Estimated by a model fitted to DFT

crystal & symmetry & case & theory & remark & result \\
\hline
wurtzite AlN & P63mc & C on Al's site next to a vacancy of N & ML-HSE06 & shallow levels aren't counted & triple acceptor level (2-/3-) above Ev 5.13 eV \\
bixbyite Sc2O3 & - & migration of the manganese interstitial, doubly positive & ML-estimated HSE06 & - & migration barrier 1.17 eV \\
GaAs & - & substitutional magnesium on the gallium site paired with a sodium interstitial defect & estimated HSE06 & - & pair binding energy (> 0 is attractive) for neutral pair from neutral constituents 1.74 eV \\
HfO2 & Pca21 & C on O's site next to interstitial Na & surrogate HSE06 & - & pair binding energy (> 0 is attractive) for C_O (q = 0) + Na_i (q = +1) -> (C_O-Na_i) (q = +1) 0.39 eV \\
diamond (C) & - & substitutional sulfur paired with a potassium interstitial defect & surrogate HSE06 & - & pair binding energy (> 0 is attractive) for Fermi level at the valence band maximum -2.25 eV \\
monoclinic ZrO2 & - & zirconium vacancy paired with a potassium interstitial defect & ML-predicted HSE06 & - & pair binding energy (> 0 is attractive) for Fermi level at the host's own trapped hole's level 1.8 eV \\
cubic BAs & F-43m & Ga on B's site next to Si on As's site & estimated HSE06 & - & pair binding energy (> 0 is attractive) for Fermi level at the valence band maximum 0.05 eV \\
GaN & - & substitutional scandium on the gallium site paired with a cobalt interstitial defect & ML-predicted HSE06 & - & pair binding energy (> 0 is attractive) for Fermi level in the middle of the gap 0.27 eV \\
α-quartz GeO2 & - & substitutional chlorine on the oxygen site paired with substitutional sulfur on the oxygen site & ML-estimated HSE06 & - & pair binding energy (> 0 is attractive) for neutral pair from neutral constituents 0.28 eV \\
CdTe & F-43m & In migration by the interstitial mechanism, zinc-blende, charge +1 & ML-estimated r2SCAN & - & migration barrier 0.87 eV \\
Nb & - & migration of the boron interstitial & ML-predicted r2SCAN & - & migration barrier 0.92 eV \\
Ge & - & migration of the antimony interstitial, singly positive & estimated r2SCAN & - & migration barrier 0.78 eV \\
2H-MoS2 & - & substitutional arsenic on the molybdenum site paired with substitutional niobium on the molybdenum site & ML-predicted HSE06 & shallow levels aren't counted & acceptor level (0/-) above Ev 0.39 eV \\
wurtzite ZnO & P63mc & In on Zn's site next to interstitial F & ML-estimated HSE06 & - & pair binding energy (> 0 is attractive) for neutral pair from neutral constituents 2.65 eV \\
monoclinic Ga2O3 & - & substitutional arsenic on the gallium site paired with substitutional germanium on the gallium site & surrogate HSE06 & - & pair binding energy (> 0 is attractive) for As_Ga (q = 0) + Ge_Ga (q = +1) -> (As_Ga-Ge_Ga) (q = +1) 0.04 eV \\
bixbyite In2O3 & - & substitutional copper on the indium site paired with substitutional magnesium on the indium site & estimated HSE06 & - & pair binding energy (> 0 is attractive) for Fermi level at the conduction band minimum -0.74 eV \\
Si & - & silicon vacancy paired with a manganese interstitial defect & ML-predicted HSE06 & - & pair binding energy (> 0 is attractive) for Fermi level at the conduction band minimum 2.78 eV \\
alpha-Al2O3 & R-3c & Fe on Al's site next to a vacancy of Al & ML-HSE06 & - & pair binding energy (> 0 is attractive) for Fe_Al (q = -1) + V_Al (q = -3) -> (Fe_Al-V_Al) (q = -4) -0.97 eV \\
α-BeO & - & substitutional hafnium on the beryllium site paired with substitutional magnesium on the beryllium site & surrogate HSE06 & - & pair binding energy (> 0 is attractive) for Hf_Be (q = +2) + Mg_Be (q = 0) -> (Hf_Be-Mg_Be) (q = +2) 0.07 eV \\
4H-SiC & P6_3mc & substitutional chlorine on the carbon site paired with substitutional sodium on the silicon site & estimated HSE06 & shallow levels aren't counted & double acceptor level (-/2-) above Ev 2.9 eV \\
MgO & - & substitutional tin on the magnesium site paired with a hydrogen interstitial defect & surrogate HSE06 & - & pair binding energy (> 0 is attractive) for Sn_Mg (q = 0) + H_i (q = -1) -> (Sn_Mg-H_i) (q = -1) 0.78 eV \\
ZrSiO4 & I41/amd & O on Si's site next to a vacancy of Si & ML-predicted HSE06 & - & pair binding energy (> 0 is attractive) for O_Si (q = -2) + V_Si (q = -4) -> (O_Si-V_Si) (q = -6) -1.64 eV \\
InGaZnO4 & P2/m & Sr on Zn's site next to interstitial Mn, an ordered alloy & ML-estimated HSE06 & shallow levels aren't counted & double donor level (2+/+) above Ev 2.14 eV \\
ZnTe & - & migration of the zirconium interstitial, doubly positive & ML-predicted r2SCAN & - & migration barrier 1.46 eV \\
AlAs & - & substitutional nitrogen on the arsenic site paired with substitutional phosphorus on the aluminum site & ML-estimated HSE06 & shallow levels aren't counted & donor level (+/0) below Ec 1.29 eV \\
zinc blende Si0.5Ge0.5 & F-43m & substitutional tin on the silicon site paired with a vanadium interstitial defect, ordered alloy phase & surrogate HSE06 & - & pair binding energy (> 0 is attractive) for Fermi level at the valence band maximum 0.12 eV \\
bixbyite Y2O3 & - & migration of the sodium interstitial, singly positive & ML-estimated HSE06 & - & migration barrier 1.33 eV \\
rutile SnO2 & P42/mnm & Ge on Sn's site next to a vacancy of O & surrogate HSE06 & shallow levels aren't counted & transition level (2+/0) above Ev 2.46 eV \\
beta-Si3N4 & - & substitutional zirconium on the silicon site paired with an oxygen interstitial defect & estimated HSE06 & - & pair binding energy (> 0 is attractive) for Zr_Si (q = 0) + O_i (q = -2) -> (Zr_Si-O_i) (q = -2) 1.25 eV \\
HfSiO4 & I4_1/amd & substitutional antimony on the silicon site paired with a hafnium vacancy & surrogate HSE06 & - & pair binding energy (> 0 is attractive) for neutral pair from neutral constituents 4.87 eV \\
cubic CeO2 & - & substitutional beryllium on the cerium site paired with a cobalt interstitial defect & surrogate HSE06 & shallow levels aren't counted & donor level (+/0) above Ev 2 eV \\
rhombohedral AlLaO3 & - & substitutional rhenium on the lanthanum site paired with substitutional titanium on the aluminum site & surrogate HSE06 & shallow levels aren't counted & triple acceptor level (2-/3-) above Ev 5.32 eV \\